Estimates, from a fitted model

IIRC the ML-estimated a-axis lattice constant of Y5As3 (space group P63/mcm) is around 7.7 ångströms. IIRC the ML-estimated a-axis lattice constant of BaCuSc (space group P6$_3$mc) is around 7.9 ångströms.